## Zr7S2Sb2 [P-42m]
ML-r2SCAN meta-GGA results
interband ε2 at 3 eV: 13